amorphous In0.04Se0.65S0.31 was studied in ML-r2SCAN+rVV10 (remark: a learned potential made the glass), where its average bond length equals 2.321 Å.
orthorhombic rubidium beryllium selenide Rb2BeSe2 (Ibam, orthorhombic) was studied in ML-r2SCAN+rVV10 shifted to the HSE06 gap, where its Abbe number (νd) equals 18.7.
Within ML-DFT (r2SCAN), tetragonal Zr6InRh intermetallic (I4/mmm, tetragonal) is found to have a universal anisotropic index of 1.08.
Within ML-DFT (r2SCAN), tetragonal hafnium titanium iron carbide HfTi2FeC (P4/mmm, tetragonal) is found to have a crystal density of 7.91 g cm⁻³.
monoclinic Rb2AgSn6Br3Cl18 (Cm, monoclinic) was studied in ML-DFT (r2SCAN), where its electronic band gap at the r2SCAN level without SOC equals 2.24 eV.
Within ML-DFT (r2SCAN), cubic MnNi2Ag3 intermetallic (Fd-3m, cubic) is found to have a real part of the dielectric constant at a wavelength of 633 nm of -7.6.
monoclinic zirconium platinum oxide ZrPtO4 (Cm, monoclinic) was studied in ML-DFT (r2SCAN), where its highest shear-mode piezoelectric charge coefficient equals 9.9 pC/N.
Within ML-DFT (r2SCAN), tetragonal VAlIr2 intermetallic (I4/mmm, tetragonal) is found to have an average volume per atom of 13.6 Å^3/atom.
Within ML-r2SCAN+U, CaMnSeO4(OH) (P212121) is found to have a splitting between the lowest CB and the next like-spin CB of 0.05 eV.
triclinic radium lanthanum fluoride RaLa5F17 (P1, triclinic) was studied in ML-hybrid DFT (HSE06), where its reflectance R (hν < Eg) equals 0.0518.
tetragonal La2AgPt3Ga4 intermetallic (P-4m2, tetragonal) was studied in ML-DFT (r2SCAN), where its minimum Drude plasma frequency over polarization directions equals 2.72 eV.
tetragonal Er2FeGa intermetallic (P4/mmm, tetragonal) was studied in ML-DFT (r2SCAN), where its modulus of elasticity in tension equals 89 GPa.